Note: every value here is a machine-learned estimate of the named method's result; none was calculated or measured. Some random noise has been added.

In the ML-predicted HSE06 description of the (S_Si–W_Si) defect complex in zinc-blende Si0.5Ge0.5 (ordered alloy structure), the binding energy Eb for neutral pair from neutral constituents (positive means attraction) is about 1.8 eV.
Entry for a complex of Ag at a substitutional site and Re at a substitutional site in diamond cubic Si (Fd-3m, cubic): ML-predicted HSE06 binding energy E_b (neutral pair from neutral constituents, positive if bound) = 0.4 eV.
We consider the O_Ge-O_Ge complex in diamond-cubic Ge, for which the ML-predicted HSE06 pairing energy (energy released on pairing) for neutral defects is 1.1 eV.
We consider W on Ge's site next to interstitial Ta in diamond-cubic Ge (Fd-3m), for which the ML-predicted HSE06 pairing energy (neutral pair from neutral constituents, > 0 is attractive) is about 2.3 eV.
For Sc on the Ge site adjacent to interstitial Zr in zinc-blende SiGe (F-43m, atomically ordered alloy), ML-predicted HSE06 gives the pair binding energy (energy released on pairing) for neutral pair from neutral constituents as 1.97 eV.
In the ML-predicted HSE06 description of a vacancy of Ge next to interstitial Ni in zinc-blende SiGe (F-43m, an ordered alloy), the binding energy E_b for neutral pair from neutral constituents (positive if bound) is 3.04 eV.
Based on ML-predicted HSE06, the pair binding energy (neutral defects, energy cost of separating the pair) for aluminum on a lattice site paired with cobalt on a lattice site (Al_Si–Co_Si) in silicon is estimated at 0.4 eV.
The ML-predicted HSE06 prediction for the total binding energy (neutral cluster relative to all its separate neutral parts, positive if bound) of the dopant-decorated vacancy CBiV in diamond cubic Si is about 2.74 eV.
As for Bi on Si's site next to Pt on Si's site in diamond cubic Si (Fd-3m), the pairing energy (positive = bound) for neutral defects with ML-predicted HSE06 comes out at 1.7 eV.
As for the Pt–W complex (Pt(Si)–W(Si)) in zinc blende Si0.5Ge0.5 (ordered arrangement of the alloy atoms), the binding energy (neutral defects, positive if bound) with ML-predicted HSE06 comes out at 0.7 eV.
The predicted binding energy (positive if they attract) (between neutral defects) for the Cl_Si-Zn_i complex in diamond cubic silicon (No. 227), using ML-predicted HSE06, is 2.7 eV.
Note on a single vacancy neighboring vanadium at a substitutional site in Si: binding energy (neutral defects, positive = bound) with ML-predicted HSE06 is 2.92 eV.
According to ML-predicted HSE06, the Eb for neutral pair from neutral constituents (energy cost of separating the pair) for Te on Ge's site next to interstitial Cr in diamond-cubic Ge (Fd-3m) equals 1.2 eV.
